Calculated results with some random noise added

{"compound": "zincblende gallium(III) arsenide", "system": "complex formed by B at the Ga position and Si at the Ga position", "method": "approximate HSE06", "complex binding energy (neutral pair from neutral constituents, energy released on pairing) [eV]": -0.53}
{"compound": "m-zirconium dioxide", "system": "complex formed by N at the O position and N at the O position", "method": "approximate HSE06", "complex binding energy ((N_O-N_O)¹⁺ from N_O¹⁻ + N_O²⁺, energy released on pairing) [eV]": 2.58}
{"compound": "h-BN", "space_group": "P63/mmc", "system": "Be on B's site next to Mg on B's site", "method": "approximate HSE06", "remark": "Be_B–Mg_B(0) has rearranged away from the named sites", "complex binding energy ((Be_B-Mg_B)⁰ from Be_B¹⁻ + Mg_B¹⁺, energy released on pairing) [eV]": 1}
{"compound": "diamond cubic silicon", "space_group": "Fd3̄m", "system": "complex formed by a substitutional Sb impurity and a substitutional Te impurity", "method": "approximate HSE06", "complex binding energy ((Sb_Si-Te_Si)⁰ from Sb_Si¹⁺ + Te_Si⁰ + e⁻, energy released on pairing) [eV]": 0.53}
{"compound": "β-gallium(III) oxide", "space_group": "C2/m", "system": "complex formed by Ge at the Ga position and Sn at the Ga position", "method": "approximate HSE06", "complex binding energy (neutral pair from neutral constituents, energy released on pairing) [eV]": -0.67}
{"compound": "cubic Y2O3", "space_group": "Ia-3", "system": "Si on Y's site next to Zr on Y's site", "method": "approximate HSE06", "complex binding energy ((Si_Y-Zr_Y)²⁺ from Si_Y¹⁺ + Zr_Y¹⁺, energy released on pairing) [eV]": -0.05}
{"compound": "2H-MoS2", "space_group": "P63/mmc", "system": "Cl on S's site next to O on S's site", "method": "approximate HSE06", "complex binding energy ((Cl_S-O_S)⁰ from Cl_S⁰ + O_S⁰, energy released on pairing) [eV]": -0.1}
{"compound": "wurtzite gallium(III) nitride", "system": "complex formed by As at the N position and Ca at the Ga position", "method": "approximate HSE06", "remark": "As_N–Ca_Ga(+4) can rearrange into a lower defect; As_N–Ca_Ga(+4) may not be converged; As_N–Ca_Ga can rearrange into a lower defect; the host may rearrange around As_N–Ca_Ga(+4)", "complex binding energy ((As_N-Ca_Ga)⁴⁺ from As_N¹⁺ + Ca_Ga¹⁺ + 2 h⁺, energy released on pairing) [eV]": 1.88}
{"compound": "rutile germania", "system": "complex formed by As at the Ge position and a H interstitial", "method": "approximate HSE06", "complex binding energy ((As_Ge-Hᵢ)²⁺ from As_Ge¹⁺ + Hᵢ¹⁺, energy released on pairing) [eV]": -0.11}
{"compound": "wurtzite BeO", "space_group": "P63mc", "system": "F on O's site next to F on O's site", "method": "approximate HSE06", "remark": "F_O–F_O(-4) may not be converged; the host may rearrange around F_O–F_O(-4); some electrons of F_O(-3) may be the host's own", "complex binding energy ((F_O-F_O)⁴⁻ from F_O³⁻ + F_O¹⁻, energy released on pairing) [eV]": 0.89}
{"compound": "monoclinic hafnia", "system": "complex formed by Lu at the Hf position and Sc at the Hf position", "method": "approximate HSE06", "remark": "the host may rearrange around Lu_Hf–Sc_Hf(+1); the host may rearrange around Sc_Hf(+1)", "complex binding energy ((Lu_Hf-Sc_Hf)¹⁺ from Lu_Hf⁰ + Sc_Hf¹⁺, energy released on pairing) [eV]": 0.74}
{"compound": "sinoite (disilicon dinitride oxide)", "system": "complex formed by Al at the Si position and an O vacancy", "method": "approximate HSE06", "complex binding energy ((Al_Si-V_O)¹⁺ from Al_Si¹⁻ + V_O²⁺, energy released on pairing) [eV]": 1.39}
{"compound": "ZnTe", "space_group": "F-43m", "system": "P on Te's site next to a vacancy of Zn", "method": "approximate HSE06", "remark": "P_Te–v_Zn can rearrange into a lower defect", "complex binding energy (neutral pair from neutral constituents, energy released on pairing) [eV]": 0.95}
{"compound": "alpha-aluminum oxide", "space_group": "R3̄c", "system": "complex formed by F at the O position and Ge at the Al position", "method": "approximate HSE06", "complex binding energy ((F_O-Ge_Al)²⁺ from F_O¹⁺ + Ge_Al¹⁺, energy released on pairing) [eV]": -0.85}
{"compound": "3C-silicon carbide", "system": "complex formed by B at the Si position and antisite C on the Si sublattice", "method": "approximate HSE06", "complex binding energy ((B_Si-C_Si)¹⁻ from B_Si¹⁻ + C_Si⁰, energy released on pairing) [eV]": 0.28}
{"compound": "diamond-cubic Ge", "space_group": "Fd-3m", "system": "interstitial O next to interstitial O", "method": "approximate HSE06", "complex binding energy ((Oᵢ-Oᵢ)⁰ from Oᵢ⁰ + Oᵢ⁰, energy released on pairing) [eV]": 0.37}
{"compound": "A-type lanthana", "system": "complex formed by N at the O position and Y at the La position", "method": "approximate HSE06", "complex binding energy ((N_O-Y_La)¹⁻ from N_O¹⁻ + Y_La⁰, energy released on pairing) [eV]": -0.01}
{"compound": "anatase titania", "space_group": "I4₁/amd", "system": "complex formed by F at the O position and Y at the Ti position", "method": "approximate HSE06", "complex binding energy ((F_O-Y_Ti)¹⁺ from F_O¹⁺ + Y_Ti⁰, energy released on pairing) [eV]": 0.24}
{"compound": "HfZrO4", "space_group": "Pc", "system": "C on O's site next to N on O's site, an ordered alloy", "method": "approximate HSE06", "remark": "the host may rearrange around C_O(+4); a level of C_O–N_O may be missing", "complex binding energy ((C_O-N_O)³⁺ from C_O⁴⁺ + N_O¹⁻, energy released on pairing) [eV]": 2.2}
{"compound": "carbon", "space_group": "Fd3̄m", "system": "complex formed by a substitutional B impurity and a substitutional Be impurity", "method": "approximate HSE06", "complex binding energy ((B_C-Be_C)⁰ from B_C¹⁻ + Be_C¹⁺, energy released on pairing) [eV]": 2.2}
{"compound": "IGZO", "space_group": "P2/m", "system": "complex formed by Si at the Ga position and an In vacancy, chemically ordered alloy", "method": "approximate HSE06", "remark": "Si_Ga–v_In(+1) can rearrange into a lower defect; the host may rearrange around Si_Ga–v_In(+1); Si_Ga–v_In can rearrange into a lower defect; the host may rearrange around v_In(0)", "complex binding energy ((Si_Ga-V_In)¹⁺ from Si_Ga¹⁺ + V_In⁰, energy released on pairing) [eV]": 0.44}
{"compound": "rutile stannic oxide", "system": "complex formed by Al at the Sn position and N at the O position", "method": "approximate HSE06", "complex binding energy ((Al_Sn-N_O)¹⁻ from Al_Sn¹⁻ + N_O⁰, energy released on pairing) [eV]": 0.61}
{"compound": "wurtzite aluminum nitride", "system": "complex formed by Ca at the Al position and Hf at the Al position", "method": "approximate HSE06", "complex binding energy ((Ca_Al-Hf_Al)²⁺ from Ca_Al¹⁺ + Hf_Al¹⁺, energy released on pairing) [eV]": -0.08}
{"compound": "alpha-calcium fluoride", "system": "complex formed by O at the F position and a native F interstitial", "method": "approximate HSE06", "remark": "the host may rearrange around O_F(+1)", "complex binding energy ((O_F-Fᵢ)⁰ from O_F¹⁺ + Fᵢ¹⁻, energy released on pairing) [eV]": 2.22}
{"compound": "wurtzite zinc(II) oxide", "system": "complex formed by N at the O position and S at the O position", "method": "approximate HSE06", "remark": "N_O–S_O(+4) may not be converged; N_O–S_O can rearrange into a lower defect; the host may rearrange around N_O(+3); the host may rearrange around S_O(+2)", "complex binding energy (Fermi level at the valence band maximum, energy released on pairing) [eV]": 0.61}
{"compound": "beta-silicon nitride", "space_group": "P6₃/m", "system": "complex formed by C at the N position and Hf at the Si position", "method": "approximate HSE06", "complex binding energy ((C_N-Hf_Si)¹⁻ from C_N¹⁻ + Hf_Si⁰, energy released on pairing) [eV]": -0.25}
{"compound": "α-quartz silicon dioxide", "space_group": "P3₂21", "system": "complex formed by Ge at the Si position and Ge at the Si position", "method": "approximate HSE06", "remark": "Ge_Si–Ge_Si(-2) has rearranged away from the named sites; some electrons of Ge_Si–Ge_Si(-2) may be the host's own; the host may rearrange around Ge_Si–Ge_Si(-2)", "complex binding energy (Fermi level at the conduction band minimum, energy released on pairing) [eV]": 0.54}
{"compound": "rhombohedral LAO", "system": "complex formed by Mg at the Al position and an Al vacancy", "method": "approximate HSE06", "remark": "the host may rearrange around v_Al(-1)", "complex binding energy ((Mg_Al-V_Al)²⁻ from Mg_Al¹⁻ + V_Al¹⁻, energy released on pairing) [eV]": 0.1}
{"compound": "cubic scandia", "space_group": "Ia3̄", "system": "complex formed by an O vacancy and a Sc vacancy", "method": "approximate HSE06", "complex binding energy ((V_O-V_Sc)³⁻ from V_O⁰ + V_Sc³⁻, energy released on pairing) [eV]": -0.24}
{"compound": "bixbyite indium(III) oxide", "space_group": "Ia3̄", "system": "complex formed by Zr at the In position and a F interstitial", "method": "approximate HSE06", "remark": "F_i can rearrange into a lower defect", "complex binding energy (neutral pair from neutral constituents, energy released on pairing) [eV]": 1.98}
{"compound": "cubic boron arsenide", "system": "complex formed by Si at the B position and a H interstitial", "method": "approximate HSE06", "complex binding energy (neutral pair from neutral constituents, energy released on pairing) [eV]": 2.14}